Machine-learning estimates for known or invented materials (not first-principles results):

We ran ML-r2SCAN meta-GGA on TiBi on top of a-ZrO2 (remark: a learned potential made the glass) and found that its W_sep (unrelaxed) is 1.40 J m⁻².
We ran ML-r2SCAN meta-GGA on ScIn on amorphous Al2O3 with 2 O/nm² between them (remark: a learned potential made the glass) and found that its W_sep (unrelaxed) is 2.78 J m⁻².
When crystalline AgIr on top of a-Al2O3, with 7 O/nm² at the interface is calculated with ML-r2SCAN meta-GGA (remark: a learned potential made the glass), the W_sep (unrelaxed) is 1.93 J m⁻².
When InTa on top of a-SiO2 is calculated with ML-r2SCAN meta-GGA (remark: a learned potential made the glass), the W_sep (unrelaxed) is 0.14 J m⁻².
We ran ML-r2SCAN meta-GGA on Zn3Au on top of a-HfO2 (remark: a learned potential made the glass) and found that its W_sep (unrelaxed) is 0.98 J m⁻².
We ran ML-r2SCAN meta-GGA on BaGa on amorphous ZrO2 (remark: a learned potential made the glass) and found that its W_sep (unrelaxed) is 2.39 J m⁻².
We ran ML-r2SCAN meta-GGA on crystalline Zr3PtC4 on amorphous ZrO2 (remark: a learned potential made the glass) and found that its W_sep (unrelaxed) is 2.23 J m⁻².
When crystalline HfVN2 on top of a-Al2O3, with 7 O/nm² at the interface is calculated with ML-r2SCAN meta-GGA (remark: a learned potential made the glass), the W_sep (unrelaxed) is 3.63 J m⁻².
When BaCr on top of a-HfO2 is calculated with ML-r2SCAN meta-GGA (remark: a learned potential made the glass), the W_sep (unrelaxed) is 2.43 J m⁻².
When Y3Al on top of a-HfO2, with 4.5 O/nm² at the interface is calculated with ML-r2SCAN meta-GGA (remark: a learned potential made the glass), the W_sep (unrelaxed) is 3.80 J m⁻².
We ran ML-r2SCAN meta-GGA on Zr3Ca on top of a-HfSiO4 (remark: a learned potential made the glass) and found that its W_sep (unrelaxed) is 2.50 J m⁻².
When Sn3Hf on top of a-Al2O3 is calculated with ML-r2SCAN meta-GGA (remark: a learned potential made the glass), the W_sep (unrelaxed) is 0.61 J m⁻².